Estimates, from a fitted model

# ML-estimated bulk modulus [GPa]
Hf0.92Zr0.08 (P63/mmc): 107
CoOs4: 361
MnAlPd2: 141
Cr4GeSe8: 58
Br3C3OTl: 10.1
MoPdSi: 214
Ba0.42Ni4Sb7.72Sn4.28: 79
Ge7Ir3: 173
HoNdO3: 152
As2MgSn: 54
MgP2: 51
K2Cu3S4: 39.5
Cl6DyGa: 14.4
IrV2: 257
BPPd: 165
InLuPt2 (Fm-3m, No. 225): 142